Approximate values from a learned model for materials that may not exist (not first-principles results).

ML-r²SCAN with HSE06 band edges predicts that a Ge dopant on an Al site in monoclinic Al2GaN3 (No. 9) (growth conditions giving the lowest defect formation energy) (remark: further charges may be stable) has a formation energy with Fermi level at valence band top (charge 0) of 2.24 eV.
ML-r²SCAN with HSE06 band edges predicts that C on N's site in CaMg2N2 (P-3m1) (in the growth that favours it most) (remark: further charges may be stable) has a formation energy with Fermi level at valence band top (charge 0) of 2.22 eV.